Estimated by a model fitted to DFT

Calculations on P6/mmm YB2 (10-11)/C2/c BiVO4 (11-1) with ML-predicted r2SCAN+rVV10 (remark: this method failed a lab check: work of separation) yield a W_sep of 2.51 J/m^2.
With ML-predicted r2SCAN+rVV10, we obtain for P6/mmm YB2(11-20) on Pnma SrNbO3(010) a W_sep of 2.16 J/m^2.
With ML-predicted r2SCAN+rVV10, we obtain for P-3m1 Ni2In3(0001) on Fd-3m Bi2Ru2O7(100) a W_sep of 1.78 J/m^2.
Calculations on P6_3/mmc Ta2AlC (0001)/Pm-3m AuZn (110) with ML-predicted r2SCAN+rVV10 yield a W_sep of 4.02 J/m^2.